Within ML-r2SCAN+rVV10 with HSE06 band edges, the Ti2CCl2/monolayer MoSSe (Se side down) contact (remark: this method failed a lab check) is found to have a Schottky barrier height for electrons of 1.10 eV.

monolayer α-In2Se3 (octahedral In down) on Mg(0001) was studied in ML-r2SCAN+rVV10 with HSE06 band edges (remark: this method failed a lab check), where its Schottky barrier height for electrons equals -0.30 eV.

the ZrSiS/monolayer MoSe2 contact was studied in ML-r2SCAN+rVV10 with HSE06 band edges (remark: this method failed a lab check), where its Schottky barrier height for electrons equals 1.06 eV.

Within ML-r2SCAN+rVV10 with HSE06 band edges, the Ag(110)/monolayer Sb2Te3 contact (remark: this method failed a lab check) is found to have a Schottky barrier height for electrons of -0.32 eV.

Within ML-r2SCAN+rVV10 with HSE06 band edges, monolayer ZrS2 on Ta2Se (remark: this method failed a lab check) is found to have a Schottky barrier height for electrons of 0.26 eV.

the In(001)/monolayer SnS2 contact was studied in ML-r2SCAN+rVV10 with HSE06 band edges (remark: this method failed a lab check), where its Schottky barrier height for electrons equals 0.20 eV.

Within ML-r2SCAN+rVV10 with HSE06 band edges, the Sc(0001)/monolayer SnSe contact (remark: this method failed a lab check) is found to have a Schottky barrier height for electrons of 0.74 eV.

Within ML-r2SCAN+rVV10 with HSE06 band edges, the Pt(111)/monolayer MoSe2 contact (remark: this method failed a lab check) is found to have a Schottky barrier height for electrons of 1.02 eV.

the PdBi2/monolayer GaTe contact was studied in ML-r2SCAN+rVV10 with HSE06 band edges (remark: this method failed a lab check), where its Schottky barrier height for electrons equals 0.38 eV.

monolayer PdSe2 on Os(10-10) was studied in ML-r2SCAN+rVV10 with HSE06 band edges (remark: this method failed a lab check), where its Schottky barrier height for electrons equals 1.18 eV.

Within ML-r2SCAN+rVV10 with HSE06 band edges, monolayer ZrS2 on NbSe2 (remark: this method failed a lab check) is found to have a Schottky barrier height for electrons of 0.69 eV.

the Sb(01-12)/monolayer ZrS2 contact was studied in ML-r2SCAN+rVV10 with HSE06 band edges (remark: this method failed a lab check), where its Schottky barrier height for electrons equals 0.27 eV.